Predictions of a model fitted to DFT for known or invented materials (not simulated directly):

ML-DFT (r2SCAN) run on LaV2O6(IO3) [Pbcm] finished: electron band mass = 5.6 m_e